Rough figures, taken from calculations and perturbed at random

## monoclinic HfO2 in P21/c, vacancy-Ca pair (Va_O–Ca_Hf)
approximate hybrid DFT (HSE06) results
remark: the host may rearrange around Ca_Hf(0)
association energy (neutral pair from neutral constituents, positive if bound): 7.22 eV

## 4H-SiC in P63mc, F-As pair (F_i–As_Si)
approximate hybrid DFT (HSE06) results
association energy (neutral pair from neutral constituents, positive if bound): 3.59 eV